Estimates for ideal, clean interfaces

ML-estimated r2SCAN+rVV10 gives a Co<sub>2</sub>MnGe(100)/NdSe(100) junction a work of interfacial separation of 2.5 J m⁻². ML-estimated r2SCAN+rVV10 predicts that P-3m1 Ta2C(0001) on Pm-3m Fe4N(111) has a work of interfacial separation of 5.3 J m⁻². ML-estimated r2SCAN+rVV10 predicts that Pm-3m FeCo(110) on Pm-3m Ti3AlC(110) has a work of interfacial separation of 4.5 J m⁻². ML-estimated r2SCAN+rVV10 gives a Sr(001) coating on NbC(001) (remark: this method has passed no lab check, and failed one on pairs that react) a work of separation (WoS) of 1.4 J m⁻². ML-estimated r2SCAN+rVV10 predicts that P-6m2 WN(10-10) on Fd-3m ZnGa2O4(110) (remark: this method failed a lab check: work of separation) has a work of interfacial separation of 1.3 J m⁻². ML-estimated r2SCAN+rVV10 gives a tetragonal MoO<sub>2</sub>(100)/Ba<sub>2</sub>HfS<sub>4</sub>(001) junction (remark: this method failed a lab check: work of separation) a work of interfacial separation of 0.8 J m⁻². ML-estimated r2SCAN+rVV10 predicts that a Fe(110) coating on HfSi<sub>2</sub>(111) (remark: this method has passed no lab check, and failed one on pairs that react) has a work of separation (WoS) of 4 J m⁻². ML-estimated r2SCAN+rVV10 gives a tetragonal PbTiO<sub>3</sub>(210)/CdSnAs<sub>2</sub>(110) junction a work of interfacial separation of 0.9 J m⁻².